ML estimates (not first-principles results).

SrMgSn₂O₆ (space group C2/c) | ML-r2SCAN (remark: without LO-TO splitting) | maximum zone-center phonon frequency (no LO-TO splitting): 735 cm^-1
KBiSnB₁₂C₇N₁₂H₁₆ (space group P1) | ML-r2SCAN+rVV10 | predicted band gap: 1.59 eV